Estimates, from a fitted model

For each compound: ML-estimated band gap energy [electron volts]; ML-estimated Debye temperature [K]; ML-estimated formation energy [eV per atom]; ML-estimated T_m [K]; ML-estimated highest optical phonon frequency [cm⁻¹]
CeNiTe3O12, 2.7, 416, -1.62, 1326, 844
DySc3Se6, 1.1, 274, -1.93, 1728, 275
BiOBr0.4Cl0.6, 2.9, 188, -1.31, 920, 507
B6H3ClO10, 7.3, 529, -2.22, 757, 2876
SrVNO2, 1.8, 416, -2.32, 1540, 971
Ba5Sn2B2S12, 2.6, 215, -1.50, 1339, 823
AgTeSIn, 1.4, 173, -0.40, 1071, 305
CuHg2GaTe4, 0.40, 169, -0.24, 960, 195
La2O2SiN2, 3.7, 389, -2.62, 2032, 981
Ba0.0299Sn0.9667Te, 0.26, 199, -0.34, 1072, 46.1
Si0.5TeIn0.5, 0.9, 161, -0.24, 755, 403
Sr3Se3O8F, 4.5, 308, -2.22, 1220, 814
SmGa2Cu2Se6Br10, 2.0, 141, -0.82, 596, 328
K1.8P0.2PdC2, 2.6, 232, -0.09, 1077, 1946
NaGeTaS4, 1.7, 240, -0.93, 1055, 414
Al2SiSnS6, 2.6, 276, -0.99, 1105, 634